Bi2Se3(0001) grown on WSe2(0001) by ML-r²SCAN+rVV10 with HSE06 band edges => VBO (Bi2Se3 relative to WSe2) -0.7 eV
NbKTe2 (R-3m), (0001) surface plane by an ML model of the study of adsorption in HSE06 (starting from r²SCAN+rVV10's structures) => HSE06 ΔE_ads(H) 0.2 eV
Mo2HfBa2O9 (Pma2) by ML-r²SCAN+U and HSE06 => ε_inf 5.5
Be3CuRbF9 (P-6c2) by ML-r²SCAN (remark: without LO-TO splitting) => highest phonon wavenumber at q = 0 (without LO–TO splitting) 953 cm-1
Ru3Co6Ga12Np2Y (P2/m), (001) surface plane by ML-r²SCAN => electron work function 3.8 eV
Ca2BaS3 (P-3m1) by ML-HSE => predicted bandgap energy 3.0 eV
Ag2MoO4(110) grown on BaPdS2(110) by ML-r²SCAN+rVV10 with HSE06 band edges => VBO (Ag2MoO4 relative to BaPdS2) -1.1 eV
In0.5Ga0.5P/MgS on AlAs0.25P0.75(001) by ML-HSE06 with spin–orbit coupling (remark: this method failed a lab check) => CBO (MgS relative to In0.5Ga0.5P) 0.3 eV
amorphous Ge24Sb19Se57 by ML-r²SCAN+rVV10 (remark: a learned potential made the glass) => mass per unit volume 4.8 g cm⁻³
P4132 Nb3Al2C(100) on P63/mmc GaSe(0001) by ML-r²SCAN+rVV10 (remark: this method failed a lab check) => W_sep 0.9 J m-2
Ti2B (Fm-3m), (331) surface plane by ML-RPBE => electron work function 3.6 eV
Li2Gd6V3ZnRuO19 (P2/m) by ML-r²SCAN+U and HSE06 => ε_inf 4.8
Mg2TeS (P-4m2), carriers: both by ML-HSE06 with spin-orbit coupling where it matters, over all directions => me* 0.26 m₀
Ba3Sr9Bi4I12 (Pm-3n) by ML-r²SCAN+rVV10 => me* 0.4 m₀
GaY3Se6 (Cmc21), (110) surface plane by ML-r²SCAN+rVV10 => VBM depth below vacuum 5.5 eV
Ni(111) on CaWO4(112) (scheelite structure) by ML-r²SCAN+rVV10 with HSE06 band edges => ΦBn 1.4 eV
VZr on amorphous Al2O3 by ML-r²SCAN (remark: a learned potential made the glass; this method failed a lab check) => EWF 3.6 eV
ReK2GeH6 (P-3m1) by ML-HSE => predicted bandgap energy 2.0 eV
a-SiO2/a-HfO2 interface with CeO_x interlayer (Ce dose 10.9×10¹⁴ cm⁻²) by ML-r²SCAN (remark: a learned potential made the glass; this method failed a lab check; the HfO2 is largely crystalline) => shift in threshold voltage -0.49 V
PdCu3(100) on a Mg4Nb2O9(0001) substrate, fit 2 by ML-r²SCAN+rVV10 with HSE06 band edges (remark: this method failed a lab check) => ΦBn 2.0 eV
GdScB2S6 (C2), S on B's site by ML-r²SCAN+rVV10 with HSE06 band edges (remark: further charges may be stable) => transition level ε(+/0) measured from the VBM 1.1 eV
Pd9Cu5Ga8Al3Ca15O40 (P-1) by ML-r²SCAN, quasi-harmonic to first order => αV/3 at 300 K (r2SCAN) 9 ppm/°C
TbPO3 (Pnma), temp. 300 K by ML-r²SCAN+U => isotopically pure lattice thermal conductivity 6 W/(m·K)
TlInC2O6 (C2/c) by ML-r²SCAN => G 24 GPa